A fitted model's guesses:

We ran ML-DFT-r2SCAN on Ga6Zr5Hf6Sr9O39 [P-1] and found that its largest phonon DOS gap is 39 1/cm.
We ran ML-DFT-r2SCAN on RuRh2ZnO6 [R3] and found that its largest phonon DOS gap is 38 1/cm.
We ran ML-DFT-r2SCAN on Bi4Sc5 [Pnma] and found that its largest phonon DOS gap is 13 1/cm.
When Cs2Na2IrO4 [C2/m] is calculated with ML-DFT-r2SCAN, the largest phonon DOS gap is 109 1/cm.
When SnCl2O6F2 [P2_1/c] is calculated with ML-r²SCAN+rVV10, the largest phonon DOS gap is 214 1/cm.
We ran ML-r²SCAN+rVV10 on GaMg2LiTe4 [I-42m] and found that its largest phonon DOS gap is 61 1/cm.
When Cs4AgBiTe [R3m] is calculated with ML-r²SCAN+rVV10, the largest phonon DOS gap is 27 1/cm.
When LaBr2 [P-3m1] is calculated with ML-r²SCAN+U+rVV10, the largest phonon DOS gap is 6 1/cm.